Rough figures, taken from calculations and perturbed at random.

The short answer is that the approximate HSE06 energy barrier for three-dimensional migration for tantalum diffusing interstitially in zinc-blende BN (F-43m, cubic, q=+2, unpaired electrons: 1) is 2.58 eV.
Based on approximate r2SCAN, the (-1/-2) level relative to the valence band maximum for nitrogen substituting for oxygen adjacent to an oxygen monovacancy (N_O–V_O) in monoclinic ZrO2 (remark: at or just beyond a band edge in HSE06) is estimated at about 4.78 eV.
The pairing energy ((Se_As-V_As)⁰ formed from Se_As⁺¹ + V_As⁻¹, energy released on pairing) obtained with approximate r2SCAN for selenium substituting for arsenic adjacent to an arsenic monovacancy (Se_As–V_As) in ZB GaAs (remark: the host may rearrange around Se_As–v_As(0); Se_As–v_As can rearrange into a lower defect; v_As can rearrange into a lower defect) is about 0.39 eV.
Modelling Se_As at the AlAs/GaAs(001) interface (1.56×10¹⁴ atoms/cm²) with approximate r2SCAN, one finds that the segregation energy from bulk AlAs is 0.0 eV.
For osmium in tungsten at 750 K, approximate r2SCAN gives the segregation free energy at grain boundaries (ΔF_seg) as -1.2 eV.
For Sn in place of Ge or Si at the interface of Ge on Si0.25Ge0.75(001) (1.59×10¹⁴ per cm²) (remark: the alloy is an ordered stand-in), the energy of transfer from bulk Si0.25Ge0.75 to bulk germanium at the approximate HSE06 level of theory is -0.11 eV.
We report the approximate r2SCAN segregation free energy at grain boundaries (ΔF_seg) for Ni in Rh at 450 K as about -0.2 eV.
Evaluating the migration energy for two-dimensional diffusion in the (0 0 1) plane for Li migration by the interstitial mechanism in MoS2 (P63/mmc, bulk 2H, charge +1) with approximate r2SCAN gives about 0.4 eV.
Using approximate r2SCAN, we find that the lowest energy found relative to the nearest-neighbour configuration for defects 3.79 Å apart in charge state +4 for silicon substituting for zinc adjacent to an oxygen monovacancy (Si_Zn–V_O) in wurtzite ZnO (P63mc, hexagonal) (remark: Si_Zn–v_O(+4) may not be converged) is -0.35 eV.
The predicted (0/-2) level relative to the valence band maximum for yttrium substituting for hafnium adjacent to yttrium substituting for hafnium (Y_Hf–Y_Hf) in ordered Hf0.5Zr0.5O2 (Pc, monoclinic, ordered alloy), using approximate HSE06, is about 0.88 eV.
The approximate r2SCAN+rVV10 with HSE06 band edges data give the p-type Schottky barrier for Ag3PS4 (010) (Pmn21) covered by Ra (111) (Im-3m) (remark: this method failed a lab check: a barrier's change between two metals on one substrate) as about 2.08 eV.
The predicted upper bound to the energy barrier for 2D migration in the (2 0 1) plane for lanthanum diffusing interstitially in β-Ga2O3 (C2/m, monoclinic, q=+3) (remark: r2SCAN's barrier changed by +0.32 eV from the smaller supercell to the larger, so it may not be converged in the cell's size; In r2SCAN a form with the displaced host atom further from the guest, or the host further rearranged, lies up to 0.8 eV below the lowest compact form; The r2SCAN search in 90 sites also met a path whose top is at only about 1.1 eV), using approximate r2SCAN, is 2.34 eV.
Checked the approximate HSE06 energy barrier for three-dimensional migration for nitrogen diffusing interstitially in ordered zinc-blende Si0.5Ge0.5 (F-43m, cubic, q=-1) and got about 1.60 eV.
